We used a machine-learned model to estimate what the named method would give for every value below; these are not calculations or measurements. Some random noise has been added.

The estimated DFT-HSE06 functional places the association energy (positive = bound) for neutral pair from neutral constituents for a defect pair of In at the Zn position and Sr at the Zn position in zincblende ZnS (F-43m, cubic) at 0.6 eV.
Next is Ta at an interstitial site at the interface that SiGe(001) forms with PdSn3 (remark: an idealized interface), where estimated DFT-r2SCAN puts the segregation energy (energy change on moving the dopant from inside the semiconductor to its most stable interface site) at -2.0 eV.
System: the (F_O–O_i) defect complex in monoclinic HfO2 (P21/c, No. 14); functional: estimated DFT-HSE06; binding energy (positive = bound) for neutral pair from neutral constituents: about 3.87 eV.
Estimated DFT-HSE06 | Nb on Si's site next to interstitial Cu in diamond cubic Si (Fd-3m) | binding energy of the complex for neutral pair from neutral constituents (positive if bound) | 1.3 eV
Our estimated DFT-r2SCAN estimate of the interfacial segregation energy (energy at the preferred interface site, taking the semiconductor interior as zero) for Cr at an interstitial site at the buried interface of In-covered Si(111) (remark: an idealized interface) is -0.6 eV.
Estimated relaxed separation energy per unit area for the Re(0001)/TiO2(101) (rutile type) boundary decorated with 11.0 atoms/nm² of O (remark: this method failed a lab check: a work of adhesion's change between two substrates) (estimated r²SCAN+rVV10): 0.50 J/m^2.
The estimated DFT-HSE06 binding energy of the complex (positive means attraction) for neutral pair from neutral constituents for Al on Zn's site next to Sc on Zn's site in ZnTe (F-43m) is 0.79 eV.
Evaluating the separation energy per unit area (after relaxation, impurity kept on the side that minimizes the energy) for In(101) deposited over Al at a dose of 8.8e14 cm^-2 on ZrO2(111) (baddeleyite type) (remark: not checked against measurements) with estimated DFT-r2SCAN gives about 0.86 J/m^2.
The pairing energy (neutral defects, positive means attraction) for a substitutional Zr impurity paired with the Al interstitial in diamond-cubic germanium (Fd$\bar{3}$m, #227), according to estimated DFT-HSE06, is 3.08 eV.
Modelling the defect in Ge made by adding one Nb atom in an interstitial position to the dopant-decorated vacancy SeV with estimated DFT-HSE06, one finds that the neutral-interstitial binding energy is about 2.4 eV.
Within the estimated DFT-HSE06 approximation, the complex binding energy (energy released on pairing) for neutral defects for an interstitial sulfur atom paired with germanium-site niobium in zinc-blende Si0.5Ge0.5 (long-range-ordered alloy) takes the value about 2.5 eV.
Here the Eb for neutral defects (positive = bound) for a pair made of Mn incorporated on the Ga sublattice and a Ru interstitial in CuAu-I ordered GaInAs2 (chemically ordered alloy) is given by estimated DFT-HSE06 as 1.2 eV.
The estimated DFT-HSE06 prediction for the pair binding energy (neutral pair from neutral constituents, energy cost of separating the pair) of the Si–H complex (Si_Zr–H_O) in monoclinic zirconium(IV) oxide (P2_1/c, #14) is 0.7 eV.
System: Na at an interstitial site where YSn3 meets Ge(001) (remark: an idealized interface); functional: estimated DFT-r2SCAN; energy of segregation (dopant at the optimal interface site minus dopant in the semiconductor): -1.3 eV.
Based on estimated DFT-HSE06, the binding energy Eb (neutral pair from neutral constituents, positive means attraction) for Ru on Ge's site next to interstitial F in zinc-blende SiGe (F-43m, an ordered alloy) is estimated at 1.0 eV.
For the Nb(110)/Ru-terminated caesium chloride-structured RuSi(111) boundary decorated with F at 0.80 monolayer coverage (remark: this method has passed no lab check, and failed one on pairs that react), the estimated r²SCAN+rVV10 relaxed work of separation (cost per unit area of detaching the film, with the impurity on the more favourable face) is 0.5 J/m^2.
